Predictions of a model fitted to DFT for materials that may not exist (not simulated directly):

Br30 K2 Na6 Tl4 U5 [Pc]
functional: ML-r2SCAN+U+rVV10
electron band mass: 20.1 mₑ

V(110)/arsenene monolayer contact
functional: ML-r2SCAN+rVV10
unrelaxed interfacial cleavage energy: 2.90 J/m^2

rhombohedral Bi(0001) grown on cubic CsPbBr3(110)
functional: ML-r2SCAN+rVV10
remark: this method failed a lab check
work of separation W_sep: 0.25 J/m^2

As5 Hg1 In4 [I-4]
functional: ML-r²SCAN
predicted E_gap: 0.00 eV

YCo7Ir [Cmcm], (150) surface
functional: ML-r²SCAN
E_vac − EF: 4.12 eV

Fe1 Hf1 Se4 Zn1 [P2]
functional: ML-GGA-PBEsol
intrinsic resistivity at 300 K: 100 μΩ-cm

a-Te-Ge-Si (18 at.% Ge and 6 at.% Si, balance Te)
functional: ML-r2SCAN+D3
remark: a learned potential made the glass
ΔEf: 0.07 eV per atom

BePo [Pmm2]
functional: ML-r2SCAN+rVV10
mh: 0.34 mₑ

HfTe2/GaS monolayer contact
functional: ML-r2SCAN+rVV10
unrelaxed interfacial cleavage energy: 0.22 J/m^2

amorphous yttrium lanthanum germanium scandium oxide (Y0.63La0.16Ge0.12Sc0.09O1.56)
functional: ML-HSE06
remark: a learned potential made the glass
predicted band gap including tail states: 4.88 eV

a-Co-B-Fe (43 at.% B and 12 at.% Fe, balance Co)
functional: ML-r²SCAN
remark: a learned potential made the glass
energy of formation: -0.04 eV per atom

Fr2LiGdP2 [Ibam]
functional: ML-r2SCAN+rVV10
electron band mass: 0.59 mₑ

Cu3Au(111)/MoSSe monolayer (Se side down) contact
functional: ML-r2SCAN+rVV10
unrelaxed interfacial cleavage energy: 0.75 J/m^2

C8 Ta1 Ti7 [Fm-3m], one tantalum and one titanium atom with their lattice sites swapped, charge: 0
functional: ML-r²SCAN
formation energy of a close antisite pair: 0.05 eV

LaAlxSc1−xO3 (x = 0.75)/LaScO3 heterojunction, (001) orientation, at the in-plane lattice constant of K0.5Ag0.5TaO3
functional: an ML model of a dielectric-dependent hybrid + spin-orbit coupling
remark: this method failed a lab check
conduction band offset Ec(LaScO3) − Ec(LaAl0.75Sc0.25O3): 0.25 eV

amorphous Si0.8Zr0.2O1.45N0.36 on GaN
functional: ML-r2SCAN with hybrid band edges
remark: a learned potential made the glass; this method failed a lab check
electron injection barrier: 2.85 eV

F-43m ZnSe(110) on I-42m Cu2ZnGeS4(001)
functional: ML-r2SCAN+rVV10 with HSE06 band edges
valence band offset Ev(ZnSe) − Ev(Cu2ZnGeS4): -1.15 eV

Li2 S3 Si1 [Cmc2_1]
functional: ML-r²SCAN
rigidity modulus: 19.4 GPa

amorphous Hf0.9Ho0.1O1.95 on Si
functional: ML-r2SCAN with hybrid band edges
remark: a learned potential made the glass; this method failed a lab check; 4f levels left out
electron injection barrier: 1.55 eV

Hf1 Mg1 Mn2 [P4/mmm], one manganese and one magnesium atom with their lattice sites swapped, charge: 0
functional: ML-r²SCAN
formation energy of a close antisite pair: 0.46 eV

NbPd2Ni [Pmmn], (001) surface
functional: ML-r²SCAN
E_vac − EF: 4.76 eV

Fr1 Na1 S2 Sr1 [Cm]
functional: ML-HSE06
predicted E_gap: 3.35 eV

Rb2ZnTe4 [P21/m]
functional: ML-r²SCAN
ε∞ (r2SCAN): 7.01

R-3m HgIn(01-12) on Fm-3m YN(100)
functional: ML-r2SCAN+rVV10
remark: this method failed a lab check
work of separation W_sep: 1.01 J/m^2